Estimates, from a fitted model

Columns: ML-estimated thermal conductivity [W/(m K)]; ML-estimated mean atomic volume [Å³]; ML-estimated bulk modulus [gigapascals]; ML-estimated enthalpy of formation [eV atom⁻¹]; ML-estimated modulus of rigidity [GPa]
BeSn₀.₄Si₀.₆P₂, 20.8 17.82 93 -0.38 61
Rb7EuMn9PS16, 1.05 25.6 28.8 -1.2 14.4
SrMgO₂, 5.7 13.43 112 -3.0 72
Ni₂Bi₂Te₃O₂, 2.43 20.5 54 -0.59 22.4
CuSbSCl₂, 0.95 22.1 35.3 -0.65 17.4
Mn₆FeAs₂ (P6̄2m), 5.0 13.50 97 -0.20 51
Cu₀.₅₅Ag₀.₂₄Tl₀.₁₆InTe₂, 1.11 30.9 34.9 -0.33 15.9
InSiSe₃, 1.32 25.1 36.7 -0.59 17.6
Sr₃Sb₂S₂O₁₂, 1.48 14.87 50 -2.3 25.0
AgAs2, 3.97 20.9 65 0.01 23.5
Na₃YS₃, 2.79 22.9 39.2 -1.7 21.7
Si3Sb4O, 3.82 25.8 33.7 -0.31 17.8
Cs₅PtAu₃I₁₈, 0.385 42.0 13.2 -0.73 6.1
CsLaTe₂, 1.22 42.8 25.1 -1.7 14.2
AgPdO₂, 10.1 13.13 135 -0.45 30.5
Sm₂GeTeO₄, 2.06 16.29 106 -2.8 46.3
Ba₀.₅₃Sr₀.₄₇SnO₃, 3.75 13.57 165 -2.6 94
EuCaNi₇P₄, 7.8 13.54 137 -0.8 71
Pr₆.₃Ce₀.₇Ni₂Te₂, 0.77 29.1 46.8 -0.74 20.8
Lu1.08Yb0.92Si2O7, 4.89 12.47 151 -3.5 68
Ca₀.₉₄Pb₀.₀₆O, 7.0 14.19 111 -3.1 73
CuBiSeCl₂, 0.82 23.1 41.2 -0.69 17.5
CuAl₁.₉₈Cr₀.₀₂O₄, 9.2 9.42 199 -2.7 91
In0.0997Sn0.8969S, 0.74 24.7 33.2 -0.49 18.6
SSr₀.₁₃Zn₀.₈₇, 2.13 20.7 67 -1.2 28.4
LiLaGe (P-62m), 2.06 23.6 54 -0.73 35.3
Ti0.53Nb0.47S2 (P-3m1), 4.25 19.17 51 -1.3 30.4
Ba₀.₈₃Sr₀.₁₇F₂, 3.14 18.98 59 -4.2 26.6
TiBa₀.₈Sr₁.₂O₄ (P4₂/mbc), 1.75 15.22 95 -3.4 52
Cr4S3, 3.12 14.57 89 -0.67 50.1
BaSnAg2Te4, 0.480 32.8 27.7 -0.64 12.6
Li₂ZrTeS₀.₃O₅.₇, 1.54 12.56 65 -2.4 37.3